# A fitted model's guesses for possibly hypothetical materials (not calculations)

| compound | symmetry | system | functional | remark | result |
|---|---|---|---|---|---|
| benitoite-type KMgP₃O₉ | - | point defect I_O | ML-r2SCAN with HSE06 band edges | further charges may be stable | trap level E_t − E_v (+/0) 3.76 eV |
| Al | Fm-3m | dilute Ba solute | ML-r2SCAN | - | solution enthalpy referenced to the pure solute element 3.25 eV |
| LaAg(SO₄)₂ | #2 | 300 K | ML-r2SCAN+rVV10 | - | lattice thermal conductivity κ_l in the absence of isotopic disorder 1.07 W m-1 K-1 |
| TaSe₂/1L-GaTe contact | - | - | ML-r2SCAN+rVV10 | - | unrelaxed work of separation W_sep 0.26 J m⁻² |
| film of Al₂Ge₂O₇(111̄) on cubic ZnS(110) | - | - | ML-r2SCAN+rVV10 with HSE06 band edges | - | valence band step from the substrate to the film -2.23 eV |
| a-Ge₀.₄₃Lu₀.₄₁Mg₀.₁₆O₁.₆₄ | - | - | ML-r2SCAN | a learned potential made the glass | dielectric constant κ (static) 11.7 |
| Ta(110)–YVO₄(110) interface | - | - | ML-r2SCAN+rVV10 with HSE06 band edges | - | Schottky barrier height for electrons 0.36 eV |
| Li₃CeBi₂ | #164 | - | ML-HSE06 | - | predicted band gap E_g 0.44 eV |
| SrAm₂O₄ | #62 | - | ML-r2SCAN | - | shear modulus of elasticity 51 GPa |
| Hf5Al2Zn2InFe4Pt2 | P3 | (2-1-11) surface | ML-r2SCAN | - | surface energy 1.94 J m⁻² |
| LiRaGaF6 | P312 | - | ML-r2SCAN | - | predicted band gap E_g 7.02 eV |
| TiIr on AlGaSb2(001) | - | - | ML-r2SCAN with HSE06 band edges | this method failed a lab check | Schottky barrier height for electrons 0.43 eV |